Predictions of a model fitted to DFT for possibly hypothetical materials (not simulated directly)

When the diamond(111)–Ti₂Pd₃ interface is calculated with ML-r2SCAN meta-GGA, the interfacial energy is 2.87 J m⁻².

We ran ML-r2SCAN meta-GGA on the Cd₂SeTe(001)–ZrIr₃ interface and found that its interfacial energy is 0.76 J m⁻².

When Ta5Si3 on InAs(001) is calculated with ML-r2SCAN meta-GGA, the interfacial energy is 1.15 J m⁻².

We ran ML-r2SCAN meta-GGA on the diamond(001)–AuGa₂ interface and found that its interfacial energy is 4.03 J m⁻².

We ran ML-r2SCAN meta-GGA on the Si(110)–CaAg interface, with S segregated at the interface and found that its interfacial energy is -0.46 J m⁻².

When the Cd₂SeTe(110)–WRh₃ interface is calculated with ML-r2SCAN meta-GGA, the interfacial energy is 1.18 J m⁻².

When the AlP(001)–VPt interface is calculated with ML-r2SCAN meta-GGA, the interfacial energy is 0.83 J m⁻².

We ran ML-r2SCAN meta-GGA on the ZnO(0001̄)–ZrRuSi interface and found that its interfacial energy is -2.55 J m⁻².